Surrogate-model predictions

When I4/mmm Ba$_{2}$ZrO$_{4}$(001)/I-42m Cu$_{2}$CdSiTe$_{4}$(001) is calculated with ML-r²SCAN+rVV10, the interfacial work of separation is 0.8 J m-2.
We ran ML-r²SCAN+rVV10 on Cmcm YGe$_{3}$(010)/I4$_{1}$/amd titanium dioxide (101) (remark: this method failed a lab check: work of separation) and found that its interfacial work of separation is 1.8 J m-2.
When Pnma SrCaSi(001)/R-3c calcium carbonate (10-14) is calculated with ML-r²SCAN+rVV10, the interfacial work of separation is 0.9 J m-2.
We ran ML-r²SCAN+rVV10 on Ia-3 scandium oxide (100)/I222 Ag$_{2}$BaSnS$_{4}$(001) and found that its interfacial work of separation is 1.1 J m-2.
We ran ML-r²SCAN+rVV10 on Immm Li2PdO2(001) on P63/m Si3N4(10-10) and found that its interfacial work of separation is 2.9 J m-2.
When I4/mmm TiGa$_{3}$(101)/P6$_{3}$/mmc barium nickelate (10-10) is calculated with ML-r²SCAN+rVV10 (remark: this method failed a lab check: work of separation), the interfacial work of separation is 2.2 J m-2.
When Fddd titanium disilicide (010)/P-62m CaAgAs(10-10) is calculated with ML-r²SCAN+rVV10 (remark: this method failed a lab check: work of separation), the interfacial work of separation is 2 J m-2.
When Pm-3m lanthanum tristannide (110)/Fm-3m cobalt disilicide (111) is calculated with ML-r²SCAN+rVV10, the interfacial work of separation is 2 J m-2.
We ran ML-r²SCAN+rVV10 on Im-3m Ir$_{3}$Ge$_{7}$(110)/P4$_{2}$/ncm gold(I) bromide (001) (remark: this method failed a lab check: work of separation) and found that its interfacial work of separation is 0.6 J m-2.
We ran ML-r²SCAN+rVV10 on nickel(001)/tungsten monoboride (110) (remark: this method has passed no lab check, and failed one on pairs that react) and found that its interfacial work of separation is 4.3 J m-2.
When Fm-3m Au(110) on P21/m Bi2In4S9(001) is calculated with ML-r²SCAN+rVV10 (remark: this method failed a lab check: work of separation), the interfacial work of separation is 1.1 J m-2.
We ran ML-r²SCAN+rVV10 on Fm-3m LaMg3(110) on F-43m CdSe(110) (remark: this method failed a lab check: work of separation) and found that its interfacial work of separation is 1.4 J m-2.
We ran ML-r²SCAN+rVV10 on P4$_{2}$/nmc zinc phosphide (001)/Pm-3m barium zirconate (100) and found that its interfacial work of separation is 1 J m-2.
We ran ML-r²SCAN+rVV10 on Pnma Ir2Si(001) on I4/mmm Gd2BiO2(001) and found that its interfacial work of separation is 3.4 J m-2.
When Fm-3m Pt(111) on P21/m HfTe3(001) is calculated with ML-r²SCAN+rVV10, the interfacial work of separation is 1.5 J m-2.
When Fm-3m lithium sulfide (110)/P-4m2 Ga$_{2}$AsP(100) [zincblende (110)] is calculated with ML-r²SCAN+rVV10, the interfacial work of separation is 1.3 J m-2.
When Pm-3m ScPt(110)/Fd-3m YRh$_{2}$(110) is calculated with ML-r²SCAN+rVV10, the interfacial work of separation is 3.2 J m-2.
When R-3c chromia(0001)/Fd-3m carbon(100) is calculated with ML-r²SCAN+rVV10, the interfacial work of separation is 3.4 J m-2.
When Pnma cobalt monoboride (110)/I-42m copper zinc germanium selenide (001) is calculated with ML-r²SCAN+rVV10 (remark: this method failed a lab check: work of separation), the interfacial work of separation is 1.6 J m-2.
We ran ML-r²SCAN+rVV10 on P6$_{3}$/mmc Ti$_{2}$AlN(0001)/Fm-3m vanadium nitride (100) and found that its interfacial work of separation is 4.4 J m-2.
When Fm-3m Al(111) on Fd-3m Co3O4(111) is calculated with ML-r²SCAN+rVV10 (remark: this method failed a lab check: work of separation), the interfacial work of separation is 3.8 J m-2.
We ran ML-r²SCAN+rVV10 on P6$_{3}$/mmc praseodymium(0001)/Pmc2$_{1}$ AlInN$_{2}$(010) [wurtzite (10-10)] (remark: this method failed a lab check: work of separation) and found that its interfacial work of separation is 2.8 J m-2.
We ran ML-r²SCAN+rVV10 on I4$_{1}$md niobium phosphide (001)/I4$_{1}$/amd tin(101) and found that its interfacial work of separation is 2.9 J m-2.
We ran ML-r²SCAN+rVV10 on P6/mmm yttrium disilicide (10-10)/Fm-3m calcium fluoride (110) (remark: this method failed a lab check: work of separation) and found that its interfacial work of separation is 0.4 J m-2.